Zr4NbNi4P4 (I4/m) by ML-r2SCAN → maximum plasma frequency 3.12 eV
YMgAl2 (P4/mmm) by ML-r2SCAN → maximum plasma frequency 5.20 eV
SiAu3 (Pmmn) by ML-r2SCAN+rVV10 → maximum plasma frequency 6.05 eV
Ca3GaO (C2/m) by ML-r2SCAN → maximum plasma frequency 3.64 eV
Rh4CuIn (Cmmm) by ML-r2SCAN → maximum plasma frequency 4.78 eV
Ba3Ca7Ga4 (C2/m) by ML-r2SCAN → maximum plasma frequency 1.52 eV
YPt2Cu (P4/mmm) by ML-r2SCAN → maximum plasma frequency 4.08 eV
Hf30Nb7PoC28N9 (C2/m) by ML-r2SCAN → maximum plasma frequency 3.97 eV
ScTi3CuTe4 (P4/nmm) by ML-r2SCAN+rVV10 → maximum plasma frequency 2.22 eV
Rh8Ge (I4/mmm) by ML-r2SCAN → maximum plasma frequency 4.94 eV
MnIrGa (I-4m2) by ML-r2SCAN → maximum plasma frequency 3.58 eV
CePt5B (P4/mmm) by ML-r2SCAN → maximum plasma frequency 3.69 eV
PdAsP (Pbcn) by ML-r2SCAN → maximum plasma frequency 1.92 eV
La2Sc2Mg15 (R-3m) by ML-r2SCAN → maximum plasma frequency 2.83 eV
BaNbTe2 (P4/nmm) by ML-r2SCAN+rVV10 → maximum plasma frequency 3.05 eV
Ba6PdP (C2/m) by ML-r2SCAN+rVV10 → maximum plasma frequency 1.67 eV
Fe3Ni (R-3m) by ML-r2SCAN → maximum plasma frequency 6.92 eV
CoIrRh3 (P2_1/m) by ML-r2SCAN → maximum plasma frequency 4.15 eV
Ti4CuGa5 (P4/m) by ML-r2SCAN → maximum plasma frequency 3.55 eV
TiV4Ga (Cmmm) by ML-r2SCAN → maximum plasma frequency 2.66 eV
Hf2Al2SiAu3 (P4/mmm) by ML-r2SCAN → maximum plasma frequency 4.90 eV
SrPtIn (P-62m) by ML-r2SCAN → maximum plasma frequency 4.37 eV
Ba2PtAg3Bi4 (I4/mmm) by ML-r2SCAN → maximum plasma frequency 4.25 eV
Mg17Ag12Ir3Ru2 (P4/mmm) by ML-r2SCAN → maximum plasma frequency 5.22 eV